Approximate values from a learned model for possibly hypothetical materials:

BaRaSc2F10 in I4/mmm by ML-r²SCAN → vibrational free energy (200 K) 31.2 meV/atom